ML estimates for known or invented materials (not calculations).

We ran ML-DFT (r2SCAN) on Ba3Pd2Cu3 in Cmcm, orthorhombic and found that its energy width ΔE of the hyperbolic window is 0.000 eV.
When Si2RuIr5 in Pbam, orthorhombic is calculated with ML-DFT (r2SCAN), the energy width ΔE of the hyperbolic window is 0.000 eV.
When Zr2MnZn in P4/mmm, tetragonal is calculated with ML-DFT (r2SCAN), the energy width ΔE of the hyperbolic window is 0.000 eV.
We ran ML-DFT (r2SCAN) on AuBiZn in Imm2, orthorhombic and found that its energy width ΔE of the hyperbolic window is 0.000 eV.
When Y2Pd4GaGe3 in P-4m2, tetragonal is calculated with ML-DFT (r2SCAN), the energy width ΔE of the hyperbolic window is 0.000 eV.
When SrIrB2 in R-3m, rhombohedral is calculated with ML-DFT (r2SCAN), the energy width ΔE of the hyperbolic window is 0.234 eV.
We ran ML-r2SCAN+rVV10 on Ba2Rh4InCa3 in P-4m2, tetragonal and found that its energy width ΔE of the hyperbolic window is 0.000 eV.
When HfPtTe5 in Cmcm is calculated with ML-r2SCAN+rVV10, the energy width ΔE of the hyperbolic window is 0.123 eV.
When Ir2Mn in Pnma is calculated with ML-DFT (r2SCAN), the energy width ΔE of the hyperbolic window is 0.000 eV.
We ran ML-DFT (r2SCAN) on LaInRh in P3m1, trigonal and found that its energy width ΔE of the hyperbolic window is 0.000 eV.
We ran ML-DFT (r2SCAN) on Ni4Sn3Y2 in R-3m and found that its energy width ΔE of the hyperbolic window is 0.000 eV.
We ran ML-DFT (r2SCAN) on La4Lu4Al3Sn3C8 in R-3m, rhombohedral and found that its energy width ΔE of the hyperbolic window is 0.044 eV.
We ran ML-DFT (r2SCAN) on Zr3Sn in Cmcm, orthorhombic and found that its energy width ΔE of the hyperbolic window is 0.000 eV.
When Ca6Zn5Si in Cmmm, orthorhombic is calculated with ML-DFT (r2SCAN), the energy width ΔE of the hyperbolic window is 0.000 eV.
We ran ML-DFT (r2SCAN) on Ti4AuIn3 in P4/mmm, tetragonal and found that its energy width ΔE of the hyperbolic window is 0.000 eV.
We ran ML-DFT (r2SCAN) on Pt5Ca2Sn in Pbam and found that its energy width ΔE of the hyperbolic window is 0.000 eV.